# ML estimates for materials that may not exist (not first-principles results)

When the (011) surface of Ge51 Sn1 (P1) is calculated with ML-r2SCAN, the surface energy σ is 1.03 J m-2.